Estimates, from a fitted model

# ML-estimated hardness [GPa]; ML-estimated Young's modulus [gigapascals]; ML-estimated average atomic volume [Å³]; ML-estimated Debye temperature [K]; ML-estimated formation enthalpy [eV/atom]
tetragonal KCuHgGeSe4 (I-4) 1.4 36.2 26 179 -0.53
TlPd 1.9 76 19.8 187 -0.29
Ta0.2Nb0.8C 17 482 11.0 728 -0.73
BaY2O4 (P4/ncc) 7.0 153 15.7 418 -3.67
EuSmAgS3 1.9 74 23 245 -1.85
BaGa2SnS6 3.8 52 24 251 -1.16
orthorhombic YbOs2.37Ge0.63C (Cmcm) 9 214 14.4 255 -0.29
Ni2MoSi4 10 254 13.0 540 -0.43
hexagonal As4SiZr4 (P6_3mc) 7.7 181 19.2 386 -1.16
CeMg5 1.6 54 26 294 -0.08
BaPdCuSe3 1.8 47.9 24 194 -0.98
orthorhombic CsSrTmTe3 (Cmcm) 1.3 35.0 38 150 -1.66
Sb4I13 0.57 16.6 42 106 -0.25
Al11Br2 2.9 80 21 380 -0.26
ZnSbGaS (R3m) 3.6 80 24 285 -0.53
B3Se8 (P-1) 1.6 27.5 23 188 -0.20
Pt0.9Au0.1 1.3 182 15.1 236 0.02
Cs3O60 1.2 15.4 15.4 191 -0.09
Sb2RuS5 1.9 54 21 240 -0.38
Fe1.22Al0.78 5.5 187 12.5 485 -0.23
Lu5In3Ir2 4.1 109 22 205 -0.75
cubic HfTaTi (Im-3m) 3.0 84 19.4 172 -0.03
Ta0.9Nb0.1 1.3 178 18.0 252 -0.04
Y2.33Si2Mg0.67 6.2 141 23 415 -0.79